Machine-learning estimates for materials that may not exist (not simulated directly)

ML-r2SCAN+U predicts that Na6NiBr8 [No. 225] has a hole effective mass mp* of 3.3 m_e. ML-r2SCAN+rVV10 gives Rb2SCl4 [No. 139] a hole effective mass mp* of 12.9 m_e.